{"compound": "MgZn2Se3 (magnesium zinc selenide)", "space_group": "Cc, monoclinic", "system": "Vac_{Zn}", "method": "ML-HSE06", "remark": "further charges may be stable", "transition level ε(0/-1) measured from the VBM [eV]": 0.86}
{"compound": "Nb2CoRhSn2", "space_group": "I-42d", "system": "Ga on Sn's site", "method": "ML-r2SCAN with HSE06 band edges", "remark": "further charges may be stable", "transition level ε(0/-1) measured from the VBM [eV]": 0.00}
{"compound": "YNbO4 (yttrium niobium oxide)", "space_group": "C2/c, monoclinic", "system": "Cr_{Nb}", "method": "ML-r2SCAN with HSE06 band edges", "remark": "further charges may be stable", "transition level ε(0/-1) measured from the VBM [eV]": 2.72}
{"compound": "SrMg4SnCO8", "space_group": "P-1, triclinic", "system": "F_{O}", "method": "ML-DD-RSH-CAM", "remark": "further charges may be stable", "transition level ε(0/-1) measured from the VBM [eV]": 4.08}